Calculated results with some random noise added

approximate HSE06 predicts that an extra O atom between lattice sites as a nearest neighbour of the P-on-C substitution in 4H-SiC (P63mc) (remark: P_C–O_i(+1) is lower with its parts further apart; at or just beyond a band edge in HSE06) has a E(+3/+1) − E_VBM of -0.11 eV.

approximate HSE06 gives the Al_Hf substitutional defect as a nearest neighbour of F on the O sublattice in polar orthorhombic HfO2 a E(0/-2) − E_VBM of 5.77 eV.

approximate HSE06 predicts that a nearest-neighbor pair of Sr replacing a La atom and Al on the La site in hexagonal La2O3 (P-3m1) (remark: the host may rearrange around Al_La–Sr_La(+1)) has a E(+1/0) − E_VBM of 0.6 eV.

approximate HSE06 gives the 1NN complex of C at a site normally held by O with Hf substituting for Si in α-quartz SiO2 (remark: C_O–Hf_Si(-1) has rearranged away from the named sites; C_O–Hf_Si(-2) has rearranged away from the named sites) a transition level above valence band (-1/-2) of 5.35 eV.

approximate HSE06 predicts that B on Al's site next to Ga on Al's site in wurtzite AlN has a transition level above valence band (+1/0) of 0.49 eV.

approximate HSE06 predicts that interstitial H next to interstitial O in silicon has a +1/-1 ionization level above the VBM of 0.51 eV.

approximate HSE06 predicts that a vacant Ge site immediately neighbouring one P atom in place of a host Si atom in zinc-blende SiGe (F-43m) (an ordered alloy) (remark: P_Si–v_Ge(-1) can rearrange into a lower defect; P_Si–v_Ge(-2) can rearrange into a lower defect) has a E(-1/-2) − E_VBM of 1.25 eV.

approximate HSE06 gives the La_Zr-N_O pair in HfZrO4 (Pc) (an ordered alloy) a thermodynamic charge transition level (+1/0) from the valence band of 1.67 eV.

approximate HSE06 predicts that substitutional O on the N sublattice in orthorhombic Si2N2O has a +1/-1 charge-state transition energy above the VBM of 4.85 eV.

approximate HSE06 predicts that a complex of the Te_P substitutional defect and a single S atom replacing P at nearest-neighbour separation in zinc-blende GaP (remark: the host may rearrange around S_P–Te_P(0)) has a location of ε(+2/0) above the valence band edge of 1.79 eV.

approximate HSE06 predicts that Ge on Zr's site next to a vacancy of O in monoclinic ZrO2 has a +2/0 level, VBM-referenced of 3.11 eV.

approximate HSE06 gives the P_S-V_Mo complex in molybdenite (MoS2) (P63/mmc) (remark: P_S–v_Mo(-3) may not be converged; P_S–v_Mo can rearrange into a lower defect) a -2/-3 charge-state transition energy above the VBM of 1.52 eV.

approximate HSE06 predicts that Zn at a site normally held by Al next to the O vacancy in α-Al2O3 (remark: at or just beyond a band edge in HSE06) has a position of the -1/-2 level above the VBM of 7.85 eV.

approximate HSE06 gives P on Si's site next to Y on Zr's site in ZrSiO4 (I41/amd) a position of the 0/-2 level above the VBM of 6.41 eV.

approximate HSE06 gives the nearest-neighbour pair of Be at a site normally held by Ga and Mn substituting for Ga in hexagonal GaN a +1/0 thermodynamic level (from VBM) of 0.96 eV.

approximate HSE06 gives one O atom in an interstitial position and O at an interstitial site on neighbouring sites in InGaZnO4 (P2/m) (an ordered alloy) a transition level above valence band (0/-2) of 2.84 eV.